A fitted model's guesses for possibly hypothetical materials (not first-principles results)

ML-r2SCAN+rVV10 predicts that a (112)-oriented surface of Ag2CaGe2 (No. 139) has a work function Φ of 4.38 eV.
ML-r²SCAN predicts that a neutral Nb vacancy defect (VNb) in Nb13C2N13 (No. 112) (Nb-rich) has a formation energy E_f of 1.65 eV.